These calculated values have been blurred a little, so none is exact

At the approximate hybrid DFT (HSE06) level, a nearest-neighbor V$_\text{Si}$–P$_\text{C}$ pair in 4H-carborundum (remark: P_C–v_Si can rearrange into a lower defect) shows a transition level above valence band (-2/-3) of 2.55 eV.